Machine-learning estimates, not calculations

A Be interstitial neighboring a H interstitial in monoclinic hafnium dioxide was studied in ML-estimated HSE (remark: shallow levels aren't counted), where its transition level ε(+/-) measured down from the CBM equals 0.81 eV.
Within estimated HSE, substitutional Ti on the B site neighboring a vacant B site in c-boron nitride (remark: shallow levels aren't counted) is found to have a transition level ε(+/0) measured from the VBM of 0.82 eV.
Zn interstitial migration in ordered zinc-blende GeSi (charge state +1) was studied in estimated HSE, where its migration barrier equals 0.54 eV.
Within estimated HSE, P interstitial migration in 3C-carborundum (charge state -1) is found to have a migration barrier of 1.64 eV.
Substitutional P on the Al site neighboring substitutional Te on the N site in 2H-aluminium nitride was studied in ML-estimated HSE, where its E_b ((P_Al-Te_N) (q = +1) formed from P_Al (q = 0) + Te_N (q = +1), energy cost of separating the pair) equals 1.51 eV.
Substitutional Ag on the Si site neighboring a K interstitial in low quartz (silicon dioxide) was studied in ML-estimated HSE (remark: shallow levels aren't counted), where its transition level ε(0/-) measured from the VBM equals 2.46 eV.
Within ML-estimated HSE, a substitutional B impurity neighboring a H interstitial in cubic diamond (carbon) is found to have an E_b (neutral defects, energy cost of separating the pair) of 3.61 eV.
Substitutional Sb on the Zr site neighboring substitutional Te on the O site in hafnium zirconate [Pc] (an ordered alloy) was studied in ML-HSE (remark: shallow levels aren't counted), where its transition level ε(5+/3+) measured from the VBM equals 1.09 eV.
Within ML-estimated HSE, substitutional Sc on the Si site neighboring a F interstitial in hafnon (hafnium orthosilicate) (remark: shallow levels aren't counted) is found to have a transition level ε(2+/+) measured from the VBM of 0.08 eV.
Substitutional Lu on the Mo site neighboring a vanadium interstitial in 2H-molybdenum(IV) sulfide was studied in ML-predicted HSE (remark: shallow levels aren't counted), where its transition level ε(+/0) measured from the VBM equals 1.17 eV.
Hf interstitial migration in rutile stannic oxide (charge state +2) was studied in ML-predicted r²SCAN, where its migration barrier equals 1.73 eV.
As on Ge's site next to interstitial Cr in rutile GeO2 [P42/mnm] was studied in ML-estimated HSE (remark: shallow levels aren't counted), where its transition level ε(2+/+) measured from the VBM equals 2.4 eV.
Within ML-HSE, substitutional F on the P site neighboring substitutional Ti on the In site in cubic indium(III) phosphide [F4̄3m] (remark: shallow levels aren't counted) is found to have a transition level ε(+/0) measured from the VBM of 1.14 eV.
Within estimated HSE, substitutional In on the Zn site neighboring a F interstitial in zincite (zinc(II) oxide) is found to have an E_b (neutral defects, energy cost of separating the pair) of 2.65 eV.
A Li interstitial neighboring a Li interstitial in diamond cubic elemental silicon was studied in ML-predicted HSE, where its E_b ((Liᵢ-Liᵢ) (q = +2) formed from Liᵢ (q = +1) + Liᵢ (q = +1), energy cost of separating the pair) equals -0.39 eV.
Vacancy-mediated Cd diffusion on the Si sublattice in C54 titanium disilicide was studied in ML-predicted r²SCAN, where its migration barrier equals 1.34 eV.
A Cr interstitial neighboring interstitial N in hexagonal gallium(III) nitride was studied in ML-HSE, where its E_b ((Crᵢ-Nᵢ) (q = 0) formed from Crᵢ (q = +1) + Nᵢ (q = -1), energy cost of separating the pair) equals 2.02 eV.
Within estimated HSE, substitutional Sr on the Ga site neighboring a H interstitial in beta-gallia is found to have an E_b ((Sr_Ga-Hᵢ) (q = +1) formed from Sr_Ga (q = 0) + Hᵢ (q = +1), energy cost of separating the pair) of 0.47 eV.
Substitutional Be on the Al site neighboring a Li interstitial in alpha-aluminium oxide [R3̄c] was studied in ML-predicted HSE, where its E_b (Fermi level at the conduction band minimum, energy cost of separating the pair) equals 0.2 eV.